ML-r2SCAN with HSE06 band edges predicts that S on F's site in Li3AlF6 (Pna21) (in the growth that favours it most) (remark: further charges may be stable) has a defect formation enthalpy with the Fermi energy at midgap of 2.51 eV.

ML-r²SCAN gives a (111)-oriented LiMgNiSn surface (F-43m) a work function Φ of 3.07 eV.